Surrogate-model predictions

## Pmc2₁ ScAlN₂ (010) [wurtzite (10-10)]/P4₁2₁2 SiO₂ (101) interface
ML-r2SCAN+rVV10 results
work per unit area to separate the interface into two free surfaces: 2.94 J m-2

## Pm3̄m BaMoO₃ (110)/P3̄m1 Ba₃MgNb₂O₉ (112̄0) interface
ML-r2SCAN+rVV10 results
remark: this method failed a lab check: work of separation
work per unit area to separate the interface into two free surfaces: 2.02 J m-2

## Cmcm YSi (111)/Fm3̄m ZrN (100) interface
ML-r2SCAN+rVV10 results
work per unit area to separate the interface into two free surfaces: 1.45 J m-2

## Fm-3m HoS(100) on Fm-3m Ac(100)
ML-r2SCAN+rVV10 results
work per unit area to separate the interface into two free surfaces: 1.52 J m-2

## Fe (110)–Al-terminated Ti₂AlN (0001) interface
ML-r2SCAN+rVV10 results
remark: this method has passed no lab check, and failed one on pairs that react
reversible work per unit area to separate the interface into two free surfaces: 3.92 J m-2

## Pm3̄m ScRh₃ (110)/F4̄3m CdSe (110) interface
ML-r2SCAN+rVV10 results
remark: this method failed a lab check: work of separation
work per unit area to separate the interface into two free surfaces: 1.97 J m-2

## P6₃/mmc Sr (0001)/Fd3̄m LiGa (111) interface
ML-r2SCAN+rVV10 results
work per unit area to separate the interface into two free surfaces: 1.15 J m-2

## P42/mnm MgH2(100) on P3121 Te(10-10)
ML-r2SCAN+rVV10 results
work per unit area to separate the interface into two free surfaces: 0.28 J m-2